Estimates for ideal, clean interfaces

Compound	Theory	Remark	Work of separation [J/m²]
Fm-3m BaF2(110) on P21/c LaTaO4(001)	surrogate r2SCAN+rVV10	-	0.9
I4/mcm CoSn2(101) on I4/mmm Ba4As2O(001)	surrogate r2SCAN+rVV10	this method failed a lab check: work of separation	0.8
hexagonal Hf2S (10-12) on tetragonal TiSb2 (101)	surrogate r2SCAN+rVV10	-	2.7
cubic HoRh (100) on rhombohedral YOF (0001)	surrogate r2SCAN+rVV10	this method failed a lab check: work of separation	0.9
hexagonal Co (10-10) on rhombohedral Sr3V2O8 (0001)	surrogate r2SCAN+rVV10	this method failed a lab check: work of separation	0.9
Pa-3 RuSe2(100) on P213 ZrOS(100)	surrogate r2SCAN+rVV10	-	1.7
cubic Li (111) on cubic AuZn (111)	surrogate r2SCAN+rVV10	-	2.6
hexagonal WC (10-10) on tetragonal BaZrN2 (001)	surrogate r2SCAN+rVV10	this method failed a lab check: work of separation	1.3
monoclinic Ni3Sn4 (001) on cubic YPt3 (110)	surrogate r2SCAN+rVV10	-	3.3
I4/mcm Mo2B(101) on P-3m1 TiSe2(0001)	surrogate r2SCAN+rVV10	-	1.8
orthorhombic W2C (010) on rhombohedral RhF3 (01-12)	surrogate r2SCAN+rVV10	this method failed a lab check: work of separation	3.2
V (110)/ruthenium diboride-type OsB2 (110) stack	surrogate r2SCAN+rVV10	this method has passed no lab check, and failed one on pairs that react	5.4
R3m NiS(11-20) on Pmmn Cu3Sn(001)	surrogate r2SCAN+rVV10	-	1.4
hexagonal Ti3AlC2 (0001) on tetragonal Cu2ZnSiTe4 (103)	surrogate r2SCAN+rVV10	this method failed a lab check: work of separation	2.9
TiSi2 (010) [Cmcm] on rhombohedral TlBiS2 (10-14)	surrogate r2SCAN+rVV10	this method failed a lab check: work of separation	1.8
cubic YB6 (110) on hexagonal AgAlO2 (10-10)	surrogate r2SCAN+rVV10	this method failed a lab check: work of separation	2.1